According to ML-r2SCAN meta-GGA, KSi (I41/acd) has an effective mass of conduction electrons within the a–b plane of 0.69 mₑ. According to ML-r²SCAN+rVV10, C16H10MgN4S4 (No. 5) has a c-axis electron effective mass of 3.8 mₑ.